Output of a DFT surrogate for real and hypothetical materials (not calculations).

When Ga replacing Se (GaSe) in orthorhombic MoBi2Se6 [Aea2] is calculated with an ML model of the study of a defect (r2SCAN, against HSE06's band edges) (remark: further charges may be stable), the defect's formation energy in mid-gap, under the growth that favours it is 1.76 eV.